Estimated by a model fitted to DFT

* film of TaGe2 (0001) (P6222) on PtSi (101) (Pnma): ML-predicted r2SCAN+rVV10 W_sep 2.8 J/m²
* film of Zr (0001) (P63/mmc) on Ti3Se4 (10-10) (P63/m): ML-predicted r2SCAN+rVV10 W_sep 2.3 J/m²
* film of Cu6Sn5 (100) (C2/c) on VH2 (110) (Fm-3m): ML-predicted r2SCAN+rVV10 W_sep 1.8 J/m²
* film of Dy (0001) (P63/mmc) on Hf2Ge (101) (I4/mcm): ML-predicted r2SCAN+rVV10 W_sep 2.7 J/m²